Estimates, from a fitted model

For each compound: ML-estimated work function [eV]; ML-estimated volume per atom [Å³ per atom]
ordered ZrSi0.5Ge0.5 3.89 18.07
Sm2O1.96Zn0.04Se 4.47 18.44
Ge0.99Te0.01 4.71 23.0
thulium indium oxide TmInO3 4.36 13.67
LaTiNb15 3.87 18.95
lanthanum cerium boride La0.4Ce0.6B5.86 2.42 10.20
hafnium osmium sulfide HfOsS4 5.22 19.09
niobium vanadium boride Nb0.3636V0.5454B2 (P6/mmm, #191) 4.62 8.27